Machine-learning estimates for real and hypothetical materials (not first-principles results):

With ML-r²SCAN+rVV10, we obtain for the (11-1) Li4C3 surface (C2/m, No. 12) an ionization energy of 2.68 eV.
With ML-r²SCAN+rVV10, we obtain for the (01-2) Bi2Sc7Cs7O17 surface (P1, No. 1) an ionization energy of 3.59 eV.
Calculations on the (011) surface of Be3Se2Te (Cmc21) with ML-r²SCAN+rVV10 yield an ionization energy of 6.06 eV.
With ML-r²SCAN, we obtain for the (01-14) HfSn3O8 surface (P3_221, No. 154) an ionization energy of 7.48 eV.